| Formula | Symmetry | Functional | Estimated E_gap [eV] |
|---|---|---|---|
| ThPb3Na2S6 | C2/m | ML-HSE06 | 2.6 |